A fitted model's guesses (not simulated directly)

Task: estimate the ML-r2SCAN result for a neutral vacant nitrogen site (VN) in Ti7MoN12 [Pm] (N-rich conditions).
Answer: defect formation energy -0.5 eV